Estimates, from a fitted model

ML-estimated band gap energy [eV]:
K<sub>0.97</sub>Rb<sub>0.03</sub>ZnP | 1.76
YCo0.8Mg0.2O3 | 1.69
TiEuNaSe<sub>4</sub> | 0.97
Na<sub>3</sub>Al<sub>0.94</sub>Ga<sub>0.06</sub>S<sub>3</sub> | 3.82
MnTbTeO | 1.40
SmKS<sub>3</sub> | 2.37
Ni<sub>3</sub>Sc<sub>2</sub>Si<sub>3</sub>O<sub>12</sub> (space group Ia-3d, #230) | 4.19
Sn<sub>7</sub>Ga<sub>3</sub>Rb<sub>3</sub>S<sub>20</sub> | 2.65
HfRb<sub>2</sub>Cl<sub>6</sub> (space group Fm-3m, #225) | 5.26
NbAg<sub>3</sub>Se<sub>4</sub> | 2.05
Pb0.79Ge0.21Se | 0.31
W<sub>3</sub>C<sub>10</sub>SO<sub>10</sub> | 2.90
SbS | 1.29
CuIn<sub>0.9</sub>Ga<sub>0.1</sub>S<sub>2</sub> | 1.54
Hg<sub>2</sub>MgEu<sub>2</sub>Se<sub>5</sub> | 1.58
La<sub>2</sub>K<sub>2</sub>Sb<sub>2</sub>Te<sub>9</sub> | 0.72
K<sub>3</sub>LaSb<sub>2</sub>S<sub>8</sub> | 2.26
BiI<sub>0.29</sub>OBr<sub>0.71</sub> (space group P4/nmm, #129) | 1.99
Zn<sub>3</sub>K<sub>2</sub>Te<sub>4</sub> | 2.52
Na<sub>5</sub>Te<sub>2.6</sub>B<sub>0.4</sub> | 2.33
Cd<sub>0.95</sub>Mg<sub>0.05</sub>SiP<sub>2</sub> (space group I-42d, #122) | 2.23
Na<sub>19</sub>Hg<sub>7</sub>H<sub>19</sub>C<sub>4</sub>Se<sub>19</sub>N<sub>4</sub> | 2.16
YbO<sub>2</sub> | 3.45
Ga<sub>3</sub>Te<sub>1.25</sub>Se<sub>1.75</sub> | 1.75